{"compound": "tetragonal W2B(211)/rhombohedral LiPb(11-20)", "method": "ML-r2SCAN+rVV10", "contact potential [eV]": 1.14}
{"compound": "fcc Cu(100)/tetragonal BaNb4O6(001)", "method": "ML-r2SCAN+rVV10", "contact potential [eV]": 1.54}